Calculated results with some random noise added

approximate HSE06 predicts that a complex of a Zr dopant on a Hf site and a Sc dopant on a Hf site in HfO2 in No. 29 has a binding energy Eb (energy cost of separating the pair) for Fermi energy at the conduction band edge of -0.63 eV.
approximate HSE06 predicts that a complex of an Y dopant on a Hf site and a W dopant on a Hf site in HfZrO4 in No. 7 (an ordered alloy) has a binding energy Eb (energy cost of separating the pair) for (W_Hf-Y_Hf)^× from W_Hf^• + Y_Hf′ of 0.15 eV.